However they are worded, all statements below give machine-learned estimates of the named method's results, not calculations or measurements. Some random noise has been added.

Method: estimated r²SCAN; property: work of separation (relaxed separated slabs minus the joined interface, per unit area, with the impurity on its preferred side); structure: V-ended VB₂(0001) coated with Cd(0001), with 7.4e14 nitrogen atoms per square centimetre at the boundary (remark: not checked against measurements); value: about 0.9 J m⁻².
Density functional theory with estimated r²SCAN puts the interfacial work of separation (both surfaces relaxed, impurity retained by the one that binds it more strongly) for an overlayer of Au(111) on Y₂SiO₅(1̄11) with oxygen at a coverage of 0.82 ML at the buried interface (remark: not checked against measurements) at 1.1 J m⁻².
What does estimated r²SCAN give for the work of separation (relaxed separated slabs minus the joined interface, per unit area, with the impurity on its preferred side) of Ag(111) on Ta₂O₅(100) with oxygen at a dose of 6.6e14 cm^-2 between them (remark: not checked against measurements)? 0.7 J m⁻².
Going by estimated r2SCAN+rVV10, the work of separation after relaxation for Cu(001) in contact with C-ended WC(0001) across an interface containing carbon at 7.8 atoms per nm² (remark: this method has passed no lab check, and failed one on pairs that react) should be 1.9 J m⁻².
As for Os(0001) bonded to C-ended WC(0001) with 1.1e15 manganese atoms per square centimetre in between (remark: this method has passed no lab check, and failed one on pairs that react), the work of separation with estimated r2SCAN+rVV10 comes out at 4.48 J m⁻².
Modelling the Zn(0001)/V-ended V₃Si(111) interface after the addition of hydrogen at an areal density of 9.3 nm^-2 (remark: not checked against measurements) with estimated r²SCAN, one finds that the relaxed separation work is 1.6 J m⁻².
Checked the estimated r2SCAN+rVV10 interfacial work of separation (both surfaces relaxed, impurity retained by the one that binds it more strongly) for a film of In(101) on RuO₂(110) with chlorine at a coverage of 0.90 ML at the interface (remark: this method has passed no lab check, and failed one on pairs that react) and got 1.3 J m⁻².
Here the work of adhesion (energy per area to part the interface into relaxed surfaces, leaving the impurity where the energy is lower) for the Au(001)-on-SnO₂(100) interface carrying 2.2 atoms of chromium per square nanometre (remark: not checked against measurements) is given by estimated r²SCAN as 0.7 J m⁻².
Next is the Ru(0001)-on-rutile-structured TiO₂(110) interface carrying 2.6e14 oxygen atoms per square centimetre (remark: this method failed a lab check: a work of adhesion's change between two substrates), where estimated r2SCAN+rVV10 puts the relaxed separation work (lower of the values for leaving the impurity on the film or on the substrate) at 1.68 J m⁻².
Within estimated r2SCAN+rVV10, the relaxed work of adhesion for the Ni(111)/ZrSiO₄(101) interface with 3.4e14 chlorine atoms per square centimetre (remark: this method failed a lab check: a work of adhesion's change between two substrates) comes to about 0.45 J m⁻².
Modelling an interface holding an amount of titanium equivalent to 0.33 ML between TiN(001) and zinc blende-structured SiC(110) (remark: not checked against measurements) with estimated r²SCAN, one finds that the separation energy per unit area (after relaxation, impurity kept on the side that minimizes the energy) is 2.1 J m⁻².
For the relaxed adhesion energy (work per area to split the interface, minimized over which surface keeps the impurity) for La(111) in contact with TaB(111) across an interface containing 1.43 ML of hydrogen (remark: not checked against measurements), the estimated r²SCAN value is 2.44 J m⁻².
Modelling an overlayer of Ag(111) on N-ended Ta₂N(112̄1) with 7.8e14 atoms/cm² of boron at the buried interface (remark: not checked against measurements) with estimated r²SCAN, one finds that the work of separation after relaxation is 1.12 J m⁻².
According to estimated r2SCAN+rVV10, the work of adhesion (energy per area to part the interface into relaxed surfaces, leaving the impurity where the energy is lower) for the Pd(001)/tetragonal zirconia-structured ZrO₂(101) junction incorporating 5.5 atoms/nm² of carbon (remark: this method failed a lab check: a work of adhesion's change between two substrates) equals 1.11 J m⁻².
